Estimates for ideal, clean interfaces

TiSi₂(010) (Cmcm)/YMg(110) (Pm3̄m) / ML-estimated r²SCAN+rVV10 / work of interfacial separation: 2.85 J/m2
Pm-3m TbZn(110) on Pa-3 PdAs2(100) / ML-estimated r²SCAN+rVV10 / work of interfacial separation: 2.54 J/m2
ZnIn₂Te₄(100) (I4̄)/ScPtSb(100) (F4̄3m) / ML-estimated r²SCAN+rVV10 / work of interfacial separation: 1.11 J/m2
Cr₃C₂(001) (Pnma)/NdOCl(001) (P4/nmm) / ML-estimated r²SCAN+rVV10 (remark: this method failed a lab check: work of separation) / work of interfacial separation: 0.85 J/m2
Pm-3n Mo3Si(111) on Fm-3m TbN(100) / ML-estimated r²SCAN+rVV10 (remark: this method failed a lab check: work of separation) / work of interfacial separation: 2.93 J/m2
PdCu₃(100) (Pm3̄m)/SrMg₂N₂(101̄1) (P3̄m1) / ML-estimated r²SCAN+rVV10 (remark: this method failed a lab check: work of separation) / work of interfacial separation: 1.48 J/m2
La₂SiO₅(101̄) (P2₁/c)/BiOCl(001) (P4/nmm) / ML-estimated r²SCAN+rVV10 / work of interfacial separation: 0.34 J/m2
Fm-3m Rh(111) on P6/mmm NbB2(11-20) / ML-estimated r²SCAN+rVV10 / work of interfacial separation: 4.92 J/m2